A fitted model's guesses for known or invented materials

1. Si(100)/BaCeO3(010) junction: ML-r2SCAN+rVV10 interface dipole 2.81 eV